| Formula | Symmetry | Theory | Drude plasma energy ħΩ_p [eV] |
|---|---|---|---|
| tetragonal GaPt2Sc3 | P4/mmm, #123 | ML-r2SCAN | 5.11 |
| Cu3SbS4 | Pmn21 | ML-r2SCAN+rVV10 | 0.60 |
| tetragonal In2RhCa8 | P4/nmm, #129 | ML-r2SCAN | 2.25 |
| Ba2PtCu | P21/m | ML-r2SCAN | 3.33 |
| tetragonal Ni8Fe4Zr | I4/mmm, #139 | ML-r2SCAN | 3.78 |
| orthorhombic ordered Zr0.25Ti0.75B | Pmm2, #25 | ML-r2SCAN | 3.83 |
| YSc2Ru | P4/mmm | ML-r2SCAN | 3.54 |
| Hf12SnSb3 | Pmmm | ML-r2SCAN | 3.25 |
| cubic RuAgO3 | Fd-3m, #227 | ML-r2SCAN | 1.54 |
| tetragonal CoCrTi2Te5 | I-4m2, #119 | ML-r2SCAN | 1.32 |
| trigonal NbMn3Te2O4S2 | P3m1, #156 | ML-r2SCAN+rVV10 | 2.21 |
| rhombohedral Rh3ISbS2 | R-3m, #166 | ML-r2SCAN | 2.34 |
| orthorhombic ZrBMn4 | Pnnm, #58 | ML-r2SCAN | 1.74 |
| AgCd2CoCl8 | Cmmm | ML-r2SCAN+U | 1.02 |
| LaNi3Sn2 | P-62m | ML-r2SCAN | 3.16 |
| V3MoC4 | I4/mmm | ML-r2SCAN | 5.49 |
| rhombohedral Y8N3PTe4 | R-3m, #166 | ML-r2SCAN+rVV10 | 2.85 |
| tetragonal Au2Rh2Zn5Zr4 | I422, #97 | ML-r2SCAN | 2.89 |
| orthorhombic RuMg2Ca | Cmcm, #63 | ML-r2SCAN | 3.46 |
| monoclinic RhMoNb4 | P2/m, #10 | ML-r2SCAN | 4.71 |
| tetragonal GaTh2Sb2 | P4/mbm, #127 | ML-r2SCAN | 2.64 |
| orthorhombic Al8Ga3Sr3 | Immm, #71 | ML-r2SCAN | 4.37 |
| orthorhombic SnScLaC | Pmmm, #47 | ML-r2SCAN | 4.04 |
| orthorhombic ZrHf3C3N | Pccm, #49 | ML-r2SCAN | 5.02 |